Machine-learning estimates, not calculations

When the +4 state of the Ge interstitial in rhombohedral LaAlO3 is calculated with ML-predicted r2SCAN, the migration barrier is 1.74 eV.
When Br hopping via vacancies in Al (Fm-3m) (fcc, on Al's site, paired with a vacancy of Al) is calculated with estimated r2SCAN, the kinetic barrier to long-range diffusion is 0.95 eV.
When Li_Cu–V_Cu pair in fcc Cu is calculated with surrogate r2SCAN, the migration barrier is 0.67 eV.
We ran surrogate HSE06 on N on interstitial sites carrying total charge -1 in ZrO2 (tetragonal) and found that its kinetic barrier to long-range diffusion is 1.25 eV.
When Co(i) in charge state +2 in Ga2O3 (β-phase) is calculated with ML-predicted r2SCAN, the migration barrier is 0.32 eV.
When C_N–V_N pair with charge 0 in Si2N2O (orthorhombic) is calculated with estimated HSE06, the migration barrier is 4.6 eV.
We ran estimated HSE06 on interstitially diffusing Sn carrying total charge +4 in YOF (rhombohedral) and found that its migration enthalpy is 2.38 eV.
We ran surrogate r2SCAN on interstitial Zr, q = 0 in WS2 (bulk 2H) and found that its energy barrier for diffusion (excluding formation) is 1.46 eV.
We ran ML-r2SCAN on Ti(Si) diffusing via V(Si) in NiSi2 (fluorite-type) and found that its rate-limiting migration barrier is 1.87 eV.
We ran ML-predicted HSE06 on Re_Ti + V_Ti complex in the -3 charge state in TiO2 (anatase) and found that its rate-limiting migration barrier is 3 eV.
We ran ML-estimated r2SCAN on diffusing Mo interstitials carrying total charge +1 in ZnSe (F-43m) (zinc-blende) and found that its migration enthalpy is 0.91 eV.
We ran surrogate r2SCAN on diffusing N interstitials [+1] in AlAs (zinc-blende) and found that its migration barrier is 1.61 eV.
We ran ML-predicted r2SCAN on interstitial Ga atoms carrying total charge +3 in MoS2 (bulk 2H) and found that its rate-limiting migration barrier is 1.14 eV.
When substitutional F on the As sublattice diffusing with a As vacancy in the +3 charge state in GaAs (zinc-blende) is calculated with ML-estimated HSE06, the migration barrier is 2.31 eV.
We ran surrogate HSE06 on migration of interstitial Ta in La2O3 (P-3m1) (hexagonal, charge +2) and found that its activation energy for migration is 1.72 eV.
When tin migration by the vacancy mechanism in ZnS (F-43m) (zinc-blende, on Zn's site, paired with a vacancy of Zn, charge 0) is calculated with surrogate r2SCAN, the migration barrier is 1.64 eV.